Calculated results with some random noise added

zircon-type hafnium silicate, complex of Ti at the Hf position and a vacancy on the Si sublattice
functional: approximate hybrid DFT (HSE06)
remark: Ti_Hf–v_Si(-4) may not be converged; the host may rearrange around Ti_Hf–v_Si(-5); Ti_Hf–v_Si(-5) may not be converged; Ti_Hf–v_Si can rearrange into a lower defect
trap level E_t − E_v (4-/5-): 5.62 eV

ZnTe in F-43m, N on Te's site next to a vacancy of Zn
functional: approximate hybrid DFT (HSE06)
remark: N_Te–v_Zn can rearrange into a lower defect
trap depth E_c − E_t (-/2-): 1.62 eV

IGZO in P2/m, complex of a Zn-on-Ga antisite and a Zn-on-Ga antisite, compositionally ordered alloy
functional: approximate hybrid DFT (HSE06)
trap level E_t − E_v (-/2-): 1.07 eV

monoclinic ZrO2 in P21/c, Ga on Zr's site next to Sr on Zr's site
functional: approximate hybrid DFT (HSE06)
remark: the host may rearrange around Ga_Zr–Sr_Zr(-1)
trap level E_t − E_v (-/3-): 1.75 eV

rutile tin dioxide in P4₂/mnm, Si–vacancy pair moving on the Sn sublattice, -4 charge state
functional: approximate DFT (r2SCAN)
migration energy barrier along the [0 0 1] direction: 2.26 eV

diamond cubic Si in Fd-3m, Ge on Si's site next to Pt on Si's site
functional: approximate hybrid DFT (HSE06)
association energy for Ge_Si× + Pt_Si• → (Ge_Si-Pt_Si)• (energy released on pairing): -0.35 eV

zincite (zinc oxide), complex of N at the O position and S at the O position
functional: approximate hybrid DFT (HSE06)
remark: N_O–S_O can rearrange into a lower defect; the host may rearrange around N_O(+3)
association energy for N_O••• + S_O× → (N_O-S_O)••• (energy released on pairing): 0.85 eV

beta-gallium oxide in C2/m, complex of Ca at the Ga position and Fe at the Ga position
functional: approximate hybrid DFT (HSE06)
trap level E_t − E_v (+/0): 0.41 eV

wurtzite GaN in P63mc, Mg on Ga's site next to interstitial H
functional: approximate hybrid DFT (HSE06)
association energy for Fermi level at the conduction band minimum (energy released on pairing): 0.12 eV

low quartz (silica), complex of Ge at the Si position and Sn at the Si position
functional: approximate hybrid DFT (HSE06)
remark: the host may rearrange around Ge_Si–Sn_Si(-2); a lower state of Ge_Si–Sn_Si(-2) may be missing
association energy for Ge_Si′ + Sn_Si′ → (Ge_Si-Sn_Si)′′ (energy released on pairing): 0.68 eV

2H-MoS2 in P63/mmc, W on Mo's site next to interstitial H
functional: approximate hybrid DFT (HSE06)
association energy for W_Mo× + Hᵢ′ → (W_Mo-Hᵢ)′ (energy released on pairing): -0.69 eV

4H-SiC in P63mc, B on C's site next to Sc on Si's site
functional: approximate hybrid DFT (HSE06)
remark: B_C–Sc_Si can rearrange into a lower defect
trap level E_t − E_v (-/2-): 2.24 eV